Estimates, from a fitted model

For each compound: ML-estimated Debye characteristic temperature [K]; ML-estimated melting temperature [K]; ML-estimated shear modulus G [GPa]; ML-estimated ΔH_f [eV/atom]; ML-estimated bulk modulus B [GPa]
CuSi2(BO4)2: 637 1500 63 -2.6 90
Rb0.3Tl0.7Cl: 131 650 7.3 -1.4 18.1
Ho3Ga3Fe2Pt5: 240 1600 49.7 -0.9 148
Ce2Y3In2Fe3Ni14: 298 1300 49.6 -0.38 125
GdAs2Pt: 239 1600 43.6 -1.0 112
SrCrGe4O10: 387 1600 33.3 -2.2 94
YNa2Bi2S2O4: 263 1200 29.7 -1.8 53
CePtSn3.72Rh0.28: 218 1400 38.5 -0.71 92